Estimated by a model fitted to DFT

Compound  Method  Remark  Result
P-62m TaN(10-11) on P6/mmm Li3N(10-10)  estimated r²SCAN+rVV10  this method failed a lab check: work of separation  interface separation energy 1.71 J/m2
SrHg(111) (Pm-3m)/ZnV2O6(001) (C2/m) stack  estimated r²SCAN+rVV10  this method failed a lab check: work of separation  interface separation energy 2.09 J/m2
Pd(001)–spinel-type ZnGa2O4(001) interface  estimated r²SCAN+rVV10  this method failed a lab check: a work of adhesion's change between two substrates  work of interfacial separation per unit area 1.45 J/m2
Nb3B4(001) (Immm)/Ca2SnO4(101) (Pbam) stack  estimated r²SCAN+rVV10  this method failed a lab check: work of separation  interface separation energy 1.83 J/m2